Calculated results with some random noise added

* SiC (P63mc), mobile interstitial Al [+1], 4H: approximate HSE06 migration barrier (within the (0 0 1) plane) 1.71 eV